# Machine-learning estimates for materials that may not exist (not calculations)

tetragonal FeGa$_2$O$_4$ [I4$_1$/amd], 300 K / ML-r²SCAN+U / volumetric specific heat at constant volume: 3.02 MJ/(m³ K)
cubic Zn$_3$Cd$_3$Hg$_2$Se$_8$ [P$\bar{4}$3m], 300 K / ML-r2SCAN / volumetric specific heat at constant volume: 1.50 MJ/(m³ K)
cubic sodium selenide [Fm$\bar{3}$m], 300 K / ML-r²SCAN+rVV10 / volumetric specific heat at constant volume: 1.59 MJ/(m³ K)
monoclinic CsNbOF$_4$ [C2], 300 K / ML-r2SCAN / volumetric specific heat at constant volume: 1.91 MJ/(m³ K)
YTiN3 [P63cm], at 300 K / ML-r²SCAN+U / volumetric specific heat at constant volume: 2.46 MJ/(m³ K)
rhombohedral NaGaF$_6$ [R$\bar{3}$], 300 K / ML-r2SCAN / volumetric specific heat at constant volume: 2.60 MJ/(m³ K)
ReHf2O6 [P42/mnm], at 300 K / ML-r²SCAN+U / volumetric specific heat at constant volume: 2.61 MJ/(m³ K)
monoclinic Cu$_4$Zr$_4$O$_{11}$ [Pm], 300 K / ML-r2SCAN / volumetric specific heat at constant volume: 2.63 MJ/(m³ K)